Surrogate-model predictions

estimated r2SCAN+rVV10 predicts that Pm-3m TiRu(110) on R-3 Ba2BiSbO6(11-20) (remark: this method failed a lab check: work of separation) has an interface separation energy of 3.33 J/m2.
estimated r2SCAN+rVV10 predicts that cubic Cu(110)/rhombohedral SrSn2As2(0001) has an interface separation energy of 1.36 J/m2.
estimated r2SCAN+rVV10 predicts that rhombohedral TiNb3O6(10-11)/tetragonal TlInSe2(110) has an interface separation energy of 0.99 J/m2.
estimated r2SCAN+rVV10 gives rhombohedral Sb(0001)/cubic CaF2(111) (remark: this method failed a lab check: work of separation) an interface separation energy of 0.23 J/m2.
estimated r2SCAN+rVV10 predicts that cubic PdCu3(110)/tetragonal BaWO4(101) (remark: this method failed a lab check: work of separation) has an interface separation energy of 0.79 J/m2.
estimated r2SCAN+rVV10 gives hexagonal Ru(10-11)/rhombohedral B(01-12) (remark: this method failed a lab check: work of separation) an interface separation energy of 5.09 J/m2.
estimated r2SCAN+rVV10 predicts that rhombohedral Ba2PCl(01-12)/cubic GaP(111)B has an interface separation energy of 1.12 J/m2.
estimated r2SCAN+rVV10 gives trigonal HfTe2(0001)/cubic CaS(100) (remark: this method failed a lab check: work of separation) an interface separation energy of 0.33 J/m2.
estimated r2SCAN+rVV10 gives P63/mmc Ti2AlN(10-10) on P42/mnm NiF2(110) (remark: this method failed a lab check: work of separation) an interface separation energy of 1.23 J/m2.
estimated r2SCAN+rVV10 gives P63/mmc Dy(0001) on I4/mcm Co2B(101) an interface separation energy of 4 J/m2.
estimated r2SCAN+rVV10 gives orthorhombic WTe2(001)/rhombohedral ScAlCO(01-12) (remark: this method failed a lab check: work of separation) an interface separation energy of 0.48 J/m2.
estimated r2SCAN+rVV10 gives cubic Pd(110)/tetragonal TaAs(101) an interface separation energy of 3.52 J/m2.